Machine-learning estimates, not calculations

Si (elemental silicon), Be–Ni defect pair (Be_Si–Ni_i) by surrogate HSE06 => E_bind (EF at midgap, positive = bound) 0.51 eV